Ta2Ge2O9 on top of GaAs by ML-r²SCAN with hybrid band edges, after melting in r²SCAN (remark: this method failed a lab check) -> electron barrier from GaAs into Ta2Ge2O9 1.38 eV
Tm0.8Ta0.2O1.7 on top of WS2 monolayer by ML-r²SCAN with hybrid band edges (remark: a learned potential made the glass; this method failed a lab check; 4f levels left out) -> electron barrier from WS2 into Tm0.8Ta0.2O1.7 2.64 eV
amorphous Ti0.6Lu0.4O1.8 on 4H-SiC by ML-r²SCAN with hybrid band edges (remark: a learned potential made the glass; this method failed a lab check) -> electron barrier from 4H-SiC into Ti0.6Lu0.4O1.8 -0.26 eV
Ge0.6Pr0.4O1.8 on top of GaN by ML-r²SCAN with hybrid band edges (remark: a learned potential made the glass; this method failed a lab check; 4f levels left out) -> electron barrier from GaN into Ge0.6Pr0.4O1.8 1.38 eV
amorphous Hf0.7Ga0.3O1.59N0.18 on 4H-SiC by ML-r²SCAN with hybrid band edges (remark: a learned potential made the glass; this method failed a lab check) -> electron barrier from 4H-SiC into Hf0.7Ga0.3O1.59N0.18 0.51 eV
amorphous Si0.9Al0.1O1.95 on monolayer WSe2 by ML-r²SCAN with hybrid band edges (remark: a learned potential made the glass; this method failed a lab check) -> electron barrier from WSe2 into Si0.9Al0.1O1.95 2.22 eV
Y0.9Al0.1O1.09N0.27 on top of GaAs by ML-r²SCAN with hybrid band edges (remark: a learned potential made the glass; this method failed a lab check) -> electron barrier from GaAs into Y0.9Al0.1O1.09N0.27 1.48 eV
Ta0.8Si0.2Te1.16N0.29 on top of GaN by ML-r²SCAN with hybrid band edges (remark: a learned potential made the glass; this method failed a lab check) -> electron barrier from GaN into Ta0.8Si0.2Te1.16N0.29 0.85 eV
Ti0.9Sc0.1O1.95 on top of WSe2 monolayer by ML-r²SCAN with hybrid band edges (remark: a learned potential made the glass; this method failed a lab check) -> electron barrier from WSe2 into Ti0.9Sc0.1O1.95 -0.28 eV
Zr0.7Si0.3O1.22N0.52 on top of GaN by ML-r²SCAN with hybrid band edges (remark: a learned potential made the glass; this method failed a lab check) -> electron barrier from GaN into Zr0.7Si0.3O1.22N0.52 1.21 eV
HfN0.19O1.71 on top of GaSb by ML-r²SCAN with hybrid band edges (remark: a learned potential made the glass; this method failed a lab check) -> electron barrier from GaSb into Hf1O1.71N0.19 2.10 eV
Nb0.9Er0.1O2.4 on top of MoS2 monolayer by ML-r²SCAN with hybrid band edges (remark: a learned potential made the glass; this method failed a lab check; 4f levels left out) -> electron barrier from MoS2 into Nb0.9Er0.1O2.4 0.52 eV